Co8Ir3 [C2/m, monoclinic]
functional: ML-r2SCAN+rVV10
compression modulus: 242 GPa